Properties predicted by machine learning for possibly hypothetical materials (not first-principles results).

compound & space group & theory & predicted band gap [eV] \\
\hline
KLuO2 & C2/c & ML-r²SCAN & 4.35 \\
trigonal InPdSr & No. 150 & ML-r²SCAN & 0.00 \\
AlSbTe3 & P-31m & ML-r2SCAN+D4 & 0.67 \\
Si2SnS4 & P-6m2 & ML-r²SCAN & 1.02 \\